According to ML-r²SCAN, tetragonal Mo2NbTi2 (I4/mmm) has a formation energy of -0.06 eV per atom.
At the ML-r²SCAN level, orthorhombic Gd2Ni3Si5 (Ibam) shows a formation energy of -0.79 eV per atom.